Compound, Space group, Theory, Result
orthorhombic BiSbCl8, Pnma, ML-r2SCAN + spin-orbit coupling, electronic band gap at the r2SCAN+SOC level 2.07 eV
tetragonal Ga5MnZr, P4/mmm, ML-DFT-r2SCAN, product of resistivity and electron mean free path along the least favourable axis 27.1 ×10⁻¹⁶ Ω m²